Surrogate-model predictions

{"compound": "cubic indium phosphide", "space_group": "F-43m, No. 216", "system": "Zn_In–Zr_In pair", "method": "ML-HSE06", "binding energy Eb (neutral defects, energy cost of separating the pair) [eV]": 1.64}
{"compound": "bixbyite yttria", "system": "interstitial germanium diffusion, 2+ charge state", "method": "ML-HSE06", "migration barrier [eV]": 1.56}
{"compound": "zircon-type ZrSiO4", "system": "Mg_Si–V_Si pair", "method": "ML-HSE06", "binding energy Eb (Fermi energy at mid-gap, energy cost of separating the pair) [eV]": -0.93}
{"compound": "alpha-quartz germania", "system": "Lu_Ge–S_O pair", "method": "ML-estimated HSE06", "binding energy Eb (Fermi energy at the conduction band edge, energy cost of separating the pair) [eV]": 0.19}